Surrogate-model predictions

Task: estimate the ML-HSE06 result for a complex of a single Fe interstitial and Ag substituting for Ga at nearest-neighbour separation in cubic GaP.
Answer: binding energy associated with Ag_Ga(-1) + Fe_i(+1) → Ag_Ga–Fe_i(0) 0.85 eV

Q: What does surrogate HSE06 give for a complex of germanium in place of one indium atom and magnesium in place of one indium atom in zinc-blende InP?
A: The pair binding energy (Ge_In(+1) + Mg_In(-1) → Ge_In–Mg_In(0)) is 0.29 eV.

Task: estimate the estimated HSE06 result for the S_N substitutional defect in the first coordination shell of substitutional As on the Ga site in wurtzite GaN.
Answer: neutral complex dissociation energy 0.57 eV

Task: estimate the ML-HSE06 result for a Ga vacancy beside a Se atom occupying an As site in zinc-blende GaAs [F-43m].
Answer: complex binding energy, Se_As(+1) + v_Ga(-1) → Se_As–v_Ga(0) 0.93 eV

Task: estimate the ML-HSE06 result for Be on La's site next to P on La's site in hexagonal La2O3 [P-3m1].
Answer: neutral complex dissociation energy 2.8 eV

Q: What does ML-estimated HSE06 give for a complex of Nb on the Ga sublattice and a single H interstitial at nearest-neighbour separation in β-Ga2O3?
A: The binding energy, neutral complex from neutral partners is 0.12 eV.

Q: What does ML-HSE06 give for Si substituting for Be next to the F_i defect in wurtzite BeO [P63mc]?
A: The binding energy (attraction positive) for Si_Be(+2) + F_i(0) → Si_Be–F_i(+2) is -0.02 eV.

Task: estimate the ML-HSE06 result for Ga on N's site next to S on N's site in wurtzite AlN.
Answer: binding energy evaluated at the valence band's top -1.5 eV

Task: estimate the surrogate HSE06 result for one Ni atom in an interstitial position directly beside Li on the Sc sublattice in bixbyite Sc2O3.
Answer: binding energy (attraction positive) for Li_Sc(-2) + Ni_i(+2) → Li_Sc–Ni_i(0) 2.13 eV

Task: estimate the ML-HSE06 result for Nb on Al's site next to Sb on Al's site in zinc-blende AlAs.
Answer: binding energy (positive if they attract) (Nb_Al(+1) + Sb_Al(+1) → Nb_Al–Sb_Al(+2)) 0.21 eV

Task: estimate the ML-predicted HSE06 result for an interstitial Cu atom and In on the Ge sublattice side by side in germanium.
Answer: pair binding energy at total charge 0 0.37 eV

Task: estimate the surrogate HSE06 result for Ge on the C site paired with substitutional Zn on the C sublattice in C [Fd-3m].
Answer: binding energy (positive if they attract) (between neutral defects) 1.96 eV